Surrogate-model predictions for materials that may not exist (not calculations)

ML-r2SCAN+rVV10 with HSE06 band edges predicts that the HfTe2(0001)/SiO2(101) [I-42d] interface (remark: this method failed a lab check) has a ΦBp of 4.93 eV.

ML-r2SCAN+rVV10 gives kesterite-type Cu2ZnGeSe4 a vibrational free energy F_vib at T = 1000 K of -425 meV/atom.

ML-r²SCAN predicts that Hf4PdAs (I422) has a C66 of 40.2 GPa.

ML-r2SCAN+rVV10 predicts that NaF(100) on a La2Hf2O7(110) substrate, coincidence cell 2 has an interfacial dipole of -0.66 eV.